Estimated by a model fitted to DFT

Compound & Symmetry & Case & Method & Remark & Result \\
\hline
zinc-blende ZnTe & - & vacancy-mediated carbon diffusion on the tellurium sublattice, neutral & ML-predicted r2SCAN & - & migration barrier 1.89 eV \\
monoclinic hafnium(IV) oxide & P2$_1$/c, no. 14 & lithium substitutional on hafnium adjacent to a carbon substitutional on hafnium ($\mathrm{Li_{Hf}}$–$\mathrm{C_{Hf}}$) & estimated HSE06 & shallow levels aren't counted & (2+/+) double donor level above the valence band 0.51 eV \\
wurtzite aluminium nitride & - & aluminum monovacancy adjacent to a tantalum substitutional on aluminum ($\mathrm{V_{Al}}$–$\mathrm{Ta_{Al}}$) & ML-HSE06 & shallow levels aren't counted & (0/−) acceptor level above the valence band 2.03 eV \\
alpha-Al2O3 & R-3c & interstitial Cl next to interstitial Li & ML-estimated HSE06 & shallow levels aren't counted & (3+/2+) triple donor level above the valence band 0.08 eV \\
hexagonal boron nitride & - & lanthanum interstitial migration, +1 charge state & ML-estimated r2SCAN & - & migration barrier 0.4 eV \\
3C-SiC & F-43m & Cl on Si's site next to Pt on C's site & estimated HSE06 & - & complex binding energy for neutral pair from neutral constituents (> 0 is attractive) 3.39 eV \\
diamond cubic elemental silicon & Fd$\bar{3}$m, no. 227 & sulfur substitutional adjacent to a boron substitutional ($\mathrm{S_{Si}}$–$\mathrm{B_{Si}}$) & ML-estimated HSE06 & - & complex binding energy for Fermi level in the middle of the gap (> 0 is attractive) 0.77 eV \\
beta-Si3N4 & P63/m & Ag on Si's site next to La on Si's site & ML-predicted HSE06 & shallow levels aren't counted & (2−/3−) triple acceptor level above the valence band 2.86 eV \\
ordered Hf$_{0.5}$Zr$_{0.5}$O$_2$ & Pc, no. 7 & sulfur substitutional on oxygen adjacent to a magnesium substitutional on hafnium ($\mathrm{S_{O}}$–$\mathrm{Mg_{Hf}}$), modeled as an ordered alloy & ML-estimated HSE06 & shallow levels aren't counted & (2+/0) transition level above the valence band 2.23 eV \\
rhombohedral lanthanum aluminium oxide & - & germanium interstitial migration, neutral & surrogate r2SCAN & - & migration barrier 1.01 eV \\
ZB gallium monoarsenide & - & arsenic monovacancy adjacent to a zirconium substitutional on gallium ($\mathrm{V_{As}}$–$\mathrm{Zr_{Ga}}$) & estimated HSE06 & - & complex binding energy for $\mathrm{Zr_{Ga}}^{•}$ + $\mathrm{V_{As}}^{•}$ ⇌ ($\mathrm{Zr_{Ga}}$-$\mathrm{V_{As}}$)$^{••}$ (> 0 is attractive) 0.19 eV \\
hexagonal lanthanum sesquioxide & - & lithium substitutional on lanthanum adjacent to a carbon substitutional on lanthanum ($\mathrm{Li_{La}}$–$\mathrm{C_{La}}$) & surrogate HSE06 & shallow levels aren't counted & (−/3−) transition level above the valence band 4.23 eV \\
zinc-blende gallium monophosphide & - & barium interstitial migration, +2 charge state & surrogate r2SCAN & - & migration barrier 1.24 eV \\
α-quartz SiO2 & P3221 & Hf on Si's site next to Sc on Si's site & ML-HSE06 & - & complex binding energy for $\mathrm{Hf_{Si}}^{×}$ + $\mathrm{Sc_{Si}}^{•}$ ⇌ ($\mathrm{Hf_{Si}}$-$\mathrm{Sc_{Si}}$)$^{•}$ (> 0 is attractive) 0.67 eV \\
monoclinic zirconium(IV) oxide & - & tungsten substitutional on zirconium adjacent to a germanium substitutional on zirconium ($\mathrm{W_{Zr}}$–$\mathrm{Ge_{Zr}}$) & ML-HSE06 & - & complex binding energy for $\mathrm{Ge_{Zr}}$′′ + $\mathrm{W_{Zr}}$′ ⇌ ($\mathrm{Ge_{Zr}}$-$\mathrm{W_{Zr}}$)′′′ (> 0 is attractive) -0.25 eV \\
tetragonal tin(II) oxide & - & manganese interstitial migration, neutral & ML-estimated r2SCAN & - & migration barrier 0.62 eV \\